## ScIn3O3 [C2/m]
ML-r²SCAN results
remark: without LO-TO splitting
ω_max(Γ): 559 cm-1